A fitted model's guesses for real and hypothetical materials:

formula; space group; system; functional; remark; result
LiZn2PSe; R3m; -; ML-r²SCAN+rVV10; -; bulk modulus 66 GPa
triclinic C21H23PO5S; P1, triclinic; -; ML-r²SCAN+rVV10; -; hole mass 13.9 m_e
trigonal Y3SbS2; P-3m1, trigonal; (01-12) face; ML-BEEF-vdW, on RPBE's structures; -; adsorption energy of H by BEEF-vdW -0.02 eV
LiBa2ReO6; I4/m; -; ML-r²SCAN; -; static dielectric constant 24.6
hexagonal CaMgSi (calcium magnesium silicide); P-62m, hexagonal; -; ML-r²SCAN; -; formation energy -0.48 eV/atom
orthorhombic HfP2 (hafnium diphosphide); Pnma, orthorhombic; (102) face; ML-RPBE; -; adsorption energy of C by RPBE 3.06 eV
Ti3SiC2 on GaN(10-10); -; -; ML-r²SCAN; -; interface energy -0.84 J/m²
triclinic BiGe16Si15O48; P1, triclinic; -; ML-r²SCAN+U; -; shear modulus 24.6 GPa
V2Rh3Ge; Cmmm; (010) surface; an ML model of the study of adsorption in HSE06 (starting from r²SCAN's structures); -; adsorption energy of O by HSE06 -0.54 eV
orthorhombic Y2ZnS; Cmcm, orthorhombic; -; ML-r²SCAN; -; bulk modulus 78 GPa
Y3Sc7O14; Cm; (11-1) surface; ML-r²SCAN; -; surface energy 1.31 J/m2
R-3 La4Ti3O12(10-14) on Cmcm Ta3N5(110); -; -; ML-r²SCAN+rVV10 with HSE06 band edges; -; valence offset (film less substrate) -2.00 eV
triclinic C5H8N6O; P-1, triclinic; (114) face; ML-r²SCAN+rVV10; -; ionization energy 6.07 eV
tetragonal Ba4Hf3O10; I4/mmm, tetragonal; hydrogen interstitial defect, in the growth that favours it most; ML-r²SCAN with HSE06 band edges; further charges may be stable; formation energy with Fermi level in mid gap 0.96 eV
amorphous ZrxSi1−xO2 (x = 0.9)/GaP interface; -; -; ML-r²SCAN with hybrid band edges; "a learned potential made the glass; this method failed a lab check"; electron barrier 1.10 eV
Y2O2(SO4); C2/c; -; ML-r²SCAN+rVV10; -; estimated band gap 5.90 eV